Estimates, from a fitted model

Columns: ML-estimated elastic constant C44 [GPa]; ML-estimated melting temperature [K]
Cr0.98Fe0.02, 100 2104
Ti0.27Ni1.73, 110 1574
Cd2Sn, 16 522
BaKF3, 15 1324
Mg0.98Sr0.02O2H2, 22 1026
Mo2ZnLa2Ba2O12, 40 1575
NiNb3, 68 1807
LuCoI6, 9 845
Re0.85V0.15, 140 2677
Re0.49Ru0.51, 190 2808
Cu2Ce6Li8SiGe8, 49 1392